ML-r2SCAN+rVV10 predicts that a film of tetrairon nitride (110) on yttrium niobate (22-1) (remark: this method failed a lab check) has a work of interfacial separation of 1.85 J/m2. ML-r²SCAN gives the (001) face of BaCaGaF₇ in P2/c (from the bulk band edges) an ionization energy of 7.73 eV. ML-HSE gives F on S's site in SmSF in P21/m (remark: further charges may be stable; 4f levels left out) a (0/-) acceptor level above the valence band of 3.22 eV. ML-r2SCAN+rVV10 with HSE06 band edges gives 1L MoSSe (Se side down) in contact with indium(101) (remark: this method failed a lab check) an n-type Schottky barrier of 0.55 eV. ML-r2SCAN+rVV10 with HSE06 band edges predicts that platinum(111)/tin disulfide (0001) (remark: this method failed a lab check) has an n-type Schottky barrier of 0.52 eV. ML-r²SCAN gives amorphous Y₂O₃-Ta₂O₅-TiO₂-Sc₂O₃ (26.1 mol% TiO₂, 16.5 mol% Ta₂O₅ and 13 mol% Sc₂O₃, balance Y₂O₃) (remark: a learned potential made the glass) a total dielectric constant (electronic + ionic) of 20.9. ML-r2SCAN+rVV10 predicts that a film of dimolybdenum nitride (001) on rhombohedral germanium telluride (11-20) (remark: this method failed a lab check) has a work of interfacial separation of 1.92 J/m2. an ML model of the study of adsorption in HSE06+D4 (starting from r2SCAN+rVV10's structures) gives the (100) surface of RbSb in P21/c an E_ads of CO (HSE06+D4) of -0.22 eV. ML-r2SCAN+rVV10 with HSE06 band edges predicts that lead(111) on an YLF(112) (scheelite structure) substrate has an n-type Schottky barrier of 3.74 eV. ML-r2SCAN+rVV10 gives MgGa₂GeN₄ in Pc a modulus of rigidity (G) of 101 GPa. ML-r²SCAN gives Sr2Ni2CuAs2O2 in I-4m2 a plasma frequency of 3.57 eV. ML-r2SCAN+rVV10 and HSE06 predicts that C₁₈H₁₀Br₂N₂O₄ in P2₁/c has an ε(0) of 4.47. ML-HSE gives Sr vacancy in SrSe in Fm-3m (remark: further charges may be stable) a (0/-) acceptor level above the valence band of 0.60 eV. ML-r2SCAN+rVV10 predicts that Cd(0001) on Y2SiO5(001) (X2 oxyorthosilicate structure) (remark: this method failed a lab check) has a work of separation (WoS) of 0.68 J/m2. ML-r2SCAN+rVV10 predicts that amorphous SnO₂-In₂O₃-Ga₂O₃-TeO₂ (19.4 mol% In₂O₃, 19.4 mol% Ga₂O₃ and 5.6 mol% TeO₂, balance SnO₂) (remark: a learned potential made the glass) has an E_form of -1.82 eV/atom. ML-r2SCAN+rVV10 with HSE06 band edges gives nickel monoaluminide (110) on a silica(111) (α-cristobalite structure) substrate an n-type Schottky barrier of 4.49 eV. ML-r2SCAN+rVV10 gives ScInSeO2 in P63/mmc an electron band mass of 0.36 m_0. ML-HSE predicts that amorphous Sb16Ga54Te30 (remark: a learned potential made the glass) has a predicted bandgap without tail states of 1.54 eV. ML-r²SCAN predicts that Mg₇Ti₂Al₂O₁₄ in Cm has a directionally averaged lattice thermal conductivity κ_l at 300 K for a monoisotopic composition (Peierls–Boltzmann equation, r2SCAN) of 10.8 W/(m K). ML-r²SCAN gives the (210) surface of Sn3Mo2WO6 in P42/nmc an energy of oxygen adsorption with the regularized-restored SCAN (r²SCAN) functional of -1.02 eV. ML-r²SCAN predicts that Pd₅AgZn₆ in Cmmm has a predicted VBM–CBM gap of 0.00 eV. ML-r²SCAN gives crystalline NbZr on amorphous ZrO2 (remark: a learned potential made the glass; this method failed a lab check) a gate electrode EWF of 3.65 eV. ML-r²SCAN predicts that amorphous Sb65Ta35 oxide (remark: a learned potential made the glass) has an E_form of -2.12 eV/atom. ML-r²SCAN predicts that SrTm₂O₄ in Pnma (remark: without LO-TO splitting) has a top zone-centre optical mode of 627 cm⁻¹.